Output of a DFT surrogate for real and hypothetical materials (not calculations).

Task: estimate the ML-DFT-r2SCAN result for Mg4Al6O12S in I-43m, no. 217.
Answer: G 45 GPa

Q: What does ML-r2SCAN with HSE06's shift give for amorphous La79Ga14As7 oxide (remark: a learned potential made the glass; this method failed a lab check)?
A: The estimated E_Tauc is 4.7 eV.

Q: What does ML-DFT-HSE06 give for amorphous Ta42Se32Sc17Y9 oxynitride with 6% N (remark: a learned potential made the glass)?
A: The estimated energy gap including band tails is 4.1 eV.

Task: estimate the ML model of a dielectric-dependent hybrid + spin-orbit coupling result for SrTiO3/K0.5Ag0.5Ta0.5Nb0.5O3 on NdScO3(001) (remark: this method failed a lab check).
Answer: conduction band step from SrTiO3 to K0.5Ag0.5Ta0.5Nb0.5O3 -0.3 eV

Q: What does ML-RPBE give for the (100) surface of PtAg6Au in P4/mmm?
A: The RPBE adsorption energy of CO is -1.1 eV.

Q: What does ML-DFT-r2SCAN give for Y10RuIn3 in P63/mmc, no. 194?
A: The estimated E_gap is 0.0 eV.

Q: What does ML-HSE06 + spin-orbit coupling give for the CdTe0.75S0.25/Cd0.8125Hg0.1875Te interface, (110) orientation, at the in-plane lattice constant of CdSe0.1875Te0.8125 (remark: this method failed a lab check)?
A: The conduction band step from CdS0.25Te0.75 to Hg0.1875Cd0.8125Te is 0.1 eV.

Q: What does ML-r2SCAN+rVV10 give for AgSb2O6 in C2/m, no. 12?
A: The estimated E_gap is 0.4 eV.